# Values estimated by a neural network for real and hypothetical materials (not first-principles results)

With ML-r2SCAN, we obtain for Ba2La2AgPdPt4 (space group Immm, #71) a shear modulus G of 23.4 GPa. Calculations on the interchange of one B atom and one Mn atom in Mn3B4 (space group Immm, #71) (charge: 0) with ML-r2SCAN yield a formation energy of a close antisite pair of 5.81 eV. With ML-r2SCAN, we obtain for amorphous silicon zirconium phosphorus oxide (Zr/(Si+Zr+P) = 0.32, P/(Si+Zr+P) = 0.18) (remark: a learned potential made the glass) a static dielectric constant of 7.17. With ML-r2SCAN, we obtain for Ba2NbN3 (space group C2/c, #15) a direction-averaged coefficient of linear thermal expansion (CLTE) at 300 K of 10.7 ppm/K. Calculations on BaSn2O4 (space group Pbcm) with ML-GW (G0W0@r²SCAN) yield a predicted bandgap energy of 3.87 eV. With ML-r2SCAN, we obtain for Pd2InSn (space group P21/m, #11) a bulk elastic modulus of 110 GPa. With ML-r2SCAN, we obtain for LiGe (space group Imma, #74) a predicted bandgap energy of 0.00 eV. With ML-r2SCAN, we obtain for Nb7Ga (space group Im-3m) an E_form of -0.08 eV/atom.